# Neural-network predictions (not first-principles results)

## Cu(001) on CeO2(110) (fluorite structure)
ML-r2SCAN+rVV10 with HSE06 band edges results
electron barrier: 0.91 eV